Properties predicted by machine learning for possibly hypothetical materials (not calculations)

Crystal, Method, Remark, Work of separation [J/m²]
RbH(100)/SnO₂(100), ML-r2SCAN+rVV10, this method failed a lab check, 0.38
Ta₂C(0001)/Pt(100), ML-r2SCAN+rVV10, this method failed a lab check, 6.60
GaP(100)/BaZnOS(010), ML-r2SCAN+rVV10, this method failed a lab check, 0.69
P63/mmc K3Bi(10-10) on C2/m Ga2O3(100), ML-r2SCAN+rVV10, this method failed a lab check, 0.45